1L-PdS2/NbSe2 was studied in ML-r2SCAN+rVV10 with HSE06 band edges (remark: this method failed a lab check), where its Schottky barrier height for electrons equals 1.5 eV.
Within ML-r2SCAN+rVV10 with HSE06 band edges, 1L-PdS2/Mg(0001) (remark: this method failed a lab check) is found to have a Schottky barrier height for electrons of 0.7 eV.
Within ML-r2SCAN+rVV10 with HSE06 band edges, 1L-HfS2/Mo(110) (remark: this method failed a lab check) is found to have a Schottky barrier height for electrons of 0.4 eV.
1L-HfS2/Sb(0001) was studied in ML-r2SCAN+rVV10 with HSE06 band edges (remark: this method failed a lab check), where its Schottky barrier height for electrons equals 0.2 eV.
Within ML-r2SCAN+rVV10 with HSE06 band edges, monolayer PtTe2 on ZrSiSe (remark: this method failed a lab check) is found to have a Schottky barrier height for electrons of 0.9 eV.
1L-MoSi2N4/TaN(100) was studied in ML-r2SCAN+rVV10 with HSE06 band edges (remark: this method failed a lab check), where its Schottky barrier height for electrons equals -0.1 eV.
Within ML-r2SCAN+rVV10 with HSE06 band edges, 1L-GaS/Ga(010) (remark: this method failed a lab check) is found to have a Schottky barrier height for electrons of 0.9 eV.
Within ML-r2SCAN+rVV10 with HSE06 band edges, monolayer MoSi2N4 on As(01-12) (remark: this method failed a lab check) is found to have a Schottky barrier height for electrons of 0.8 eV.
monolayer GaS on PdBi2 was studied in ML-r2SCAN+rVV10 with HSE06 band edges (remark: this method failed a lab check), where its Schottky barrier height for electrons equals 0.4 eV.
Within ML-r2SCAN+rVV10 with HSE06 band edges, 1L-HfSe2/Au(110) (remark: this method failed a lab check) is found to have a Schottky barrier height for electrons of 0.2 eV.
1L-WSSe (S side down)/Zn(0001) was studied in ML-r2SCAN+rVV10 with HSE06 band edges (remark: this method failed a lab check), where its Schottky barrier height for electrons equals 0.4 eV.
1L-ZrSe3/1T-TaS2 was studied in ML-r2SCAN+rVV10 with HSE06 band edges (remark: this method failed a lab check), where its Schottky barrier height for electrons equals 0.6 eV.
Within ML-r2SCAN+rVV10 with HSE06 band edges, monolayer HfS2 on Ta2Se (remark: this method failed a lab check) is found to have a Schottky barrier height for electrons of 0.2 eV.
Within ML-r2SCAN+rVV10 with HSE06 band edges, 1L-SnSe/Sn(101) (remark: this method failed a lab check) is found to have a Schottky barrier height for electrons of 0.7 eV.
Within ML-r2SCAN+rVV10 with HSE06 band edges, monolayer BiOCl on Ca2N (remark: this method failed a lab check) is found to have a Schottky barrier height for electrons of -0.4 eV.
Within ML-r2SCAN+rVV10 with HSE06 band edges, 1L-WSSe (S side down)/Td-WTe2 (remark: this method failed a lab check) is found to have a Schottky barrier height for electrons of 0.6 eV.